Machine-learning estimates, not calculations

Within ML-estimated HSE06, Hf on the Al sublattice and one Cl atom in an interstitial position on neighbouring sites in theta-Al2O3 (C2/m) is found to have a neutral complex dissociation energy of 3.02 eV.